Properties predicted by machine learning (not simulated directly):

We ran ML-r²SCAN on MnCrGa$_{3}$CoO$_{8}$ (R-3c) (at 300 K) and found that its four phonon percent of heat carrying phonons scattering is 3.80.
When BaSeO3 (P21/m) (at 300 K) is calculated with ML-r²SCAN, the four phonon percent of heat carrying phonons scattering is 14.5.
We ran ML-r²SCAN+rVV10 on NiCdFeS$_{3}$ (P2$_{1}$/m) (at 300 K) and found that its four phonon percent of heat carrying phonons scattering is 17.0.
When RbNdTe2 (R-3m) (at 300 K) is calculated with ML-r²SCAN+rVV10, the four phonon percent of heat carrying phonons scattering is 12.6.